# Predictions of a model fitted to DFT for possibly hypothetical materials (not simulated directly)

Calculations on Ag$_2$Ba$_3$Se$_4$ (space group #12) (at a temperature of 300 K) with ML-r2SCAN+rVV10 yield a phonon thermal conductivity of the isotopically pure crystal of 0.9 W/(m·K).

With ML-r2SCAN, we obtain for Cu$_2$HfRu$_5$ (space group #187) a shear modulus μ of 90 GPa.

Calculations on Sc2Ir4CuSn3 (space group P-4m2) with ML-r2SCAN yield an enthalpy of formation of -0.4 eV atom⁻¹.

With ML-r2SCAN+rVV10, we obtain for chromium (110) in contact with MnP-type nickel monosilicide (011) (remark: this method failed a lab check) an ideal work of separation of 3.7 J/m2.

Calculations on In migration by the interstitial mechanism in EuIn3 (space group Pm-3m) (path: the easiest) with ML-r2SCAN on a learned potential's paths yield a migration energy ΔE$_m$ of 0.1 eV.

Calculations on a dilute As solute in platinum (Pt) with ML-r2SCAN yield a solution enthalpy referenced to the pure solute element of 0.2 eV.

Calculations on C$_{10}$H$_{12}$CdN$_{10}$O$_{12}$ (space group #2) with ML-r2SCAN (remark: without LO-TO splitting) yield a highest-frequency Γ mode without LO–TO splitting of 3462 cm⁻¹.

With ML-r2SCAN, we obtain for amorphous Ni62Te26Zr12 (remark: a learned potential made the glass; the modulus is about 15% above a fully relaxed glass's) a tensile modulus of 67 GPa.

Calculations on Ge$_{33}$P$_{13}$Te$_{26}$Se$_{28}$ glass (at.%) with ML-HSE06 (remark: a learned potential made the glass) yield a predicted bandgap energy with band tails omitted of 1.5 eV.

Calculations on CuLuO$_3$ (space group #14) with ML-r2SCAN yield a predicted bandgap energy of 0.6 eV.

With ML-r2SCAN+rVV10, we obtain for amorphous Hf63Ti30Zr7 oxide (remark: a learned potential made the glass) a formation energy per atom of -3.6 eV atom⁻¹.

With an ML model of a learned potential, we obtain for amorphous Si54Ti27Ag19 oxide a density (d) of 3.1 g/cm^3.

Calculations on Cs$_6$MgSn$_6$Tl$_6$ (space group #148) with ML-r2SCAN yield a B$_0$ of 13 GPa.

Calculations on the (001) face of Ca$_3$In$_8$Mg$_3$ (space group #71) with ML-RPBE yield a ΔE$_{ads}$(CO) at the RPBE level of -0.6 eV.

Calculations on Al$_2$CaF$_9$K (space group #20) with ML-r2SCAN yield a total (electronic + ionic) dielectric constant of 6.5.

With ML-DD-RSH-CAM, we obtain for a Si atom occupying a Ga lattice site (SiGa) in ordered CuGaTe$_{1.5}$S$_{0.5}$ (space group #5) (remark: further charges may be stable) a trap level E$_t$ − E$_v$ (+/0) of 1.5 eV.